Estimates for ideal, clean interfaces

estimated r2SCAN+rVV10 predicts that Fm-3m K2PtCl6(100) on F-43m ZnSe(110) has a work of separation W_sep of 0.2 J/m^2. estimated r2SCAN+rVV10 gives cubic Co₂MnSi(110)/rhombohedral LaAlO₃(112̄0) (remark: this method failed a lab check: work of separation) a work of separation W_sep of 1.4 J/m^2. estimated r2SCAN+rVV10 predicts that tetragonal YSi₂(001)/cubic ScS(100) has a work of separation W_sep of 1.2 J/m^2. estimated r2SCAN+rVV10 predicts that rhombohedral Bi(0001)/body-centered tetragonal In(001) has a work of separation W_sep of 0.6 J/m^2. estimated r2SCAN+rVV10 gives hexagonal C(0001)/tetragonal V₈N(100) a work of separation W_sep of 1.8 J/m^2. estimated r2SCAN+rVV10 predicts that Pm-3m HoRh(110) on I4/mcm V5Si3(101) has a work of separation W_sep of 3.4 J/m^2. estimated r2SCAN+rVV10 gives fcc Pt(111)/rhombohedral IrF₃(0001) (remark: this method failed a lab check: work of separation) a work of separation W_sep of 1.9 J/m^2. estimated r2SCAN+rVV10 predicts that tetragonal Sn(100)/rhombohedral SrNiF₆(101̄0) (remark: this method failed a lab check: work of separation) has a work of separation W_sep of 1.6 J/m^2.